Properties predicted by machine learning.

ML-DFT (r2SCAN) gives the Al–Ni antisite pair in AlNi₂Sc₃ [#123] (charge: 0) a ΔE for site exchange of a nearby atom pair of 0.30 eV.

an ML model of a learned potential predicts that non-crystalline 87.6SiO₂–12.4La₂O₃ (mol%) has a density ρ of 3.13 g cm⁻³.